Y4Al3Sn (Pmm2), (010) surface
functional: an ML model of the study of adsorption in HSE06+D4 (starting from r2SCAN's structures)
energy of adsorption of CO from the D4-corrected HSE06 hybrid functional: -2.04 eV

C₂₈H₂₆N₄O₈ (P1̄)
functional: ML-HSE06 hybrid DFT
predicted band gap: 3.20 eV